formula, theory, remark, conduction band offset E_c(In0.25Al0.75P) − E_c(AlAs0.0625P0.9375) [eV]
AlAs0.0625P0.9375/In0.25Al0.75P on In0.25Al0.75P(001), ML-HSE06+SOC, this method failed a lab check, 0.22